Estimates, from a fitted model

For each compound: ML-estimated maximum zone-centre phonon frequency [cm⁻¹]; ML-estimated shear modulus G [gigapascals]; ML-estimated melting point [K]; ML-estimated mean atomic volume [Å³]
K₂RhCl₆ | 343 7.9 730 25.2
CrZn₂SiH₂O₆ | 2042 33.1 1312 11.25
Ba₅Ge₃O₁₁ | 787 31.5 1811 17.44
Ba2GeO3 | 624 30.0 1519 19.34
LiCaIn2 [Pnma] | 283 22.3 990 23.8
GeSb₇ | 169 20.1 676 29.3
VGeNi₃ | 295 73 1410 11.96
ZrN0.5264O0.0336 | 527 88 2520 15.46
RuTe₁.₉₈Sb₀.₀₂ | 247 79 1654 21.9
Bi₀.₉Sb₁.₁Se₃ | 206 15.8 921 27.4
In₂GaN₃ | 664 72 1720 13.96
Mg2SnTe4 [Pnma] | 260 15.3 1084 31.6
MgVBO5 | 1296 55 1358 10.88
TbMnS₃ | 355 38.4 1568 19.68
RbLi₄B₂AlH₁₄ | 2333 13.6 671 10.25
Ca₂VO₄ | 685 77 2137 11.89
BaHf₀.₉₂Ti₀.₀₈O₃ | 680 107 2789 14.38
Zr₅Si₃B | 499 104 2473 17.25
Eu₂Os₂O₇ | 675 83 1907 12.30
Yb(OsO₃)₄ | 826 81 1596 11.81
Cd₂Si | 208 33.3 854 21.9
GdIn3(BO3)4 | 1319 57 1719 10.86
PrGaRh | 214 25.7 1448 20.2
InSBr | 331 12.5 944 27.1